# A fitted model's guesses (not first-principles results)

Within ML-r2SCAN, Zn0.57La0.3Ti0.13O1.28 glass (remark: a learned potential made the glass) is found to have a DC dielectric constant of 19.2.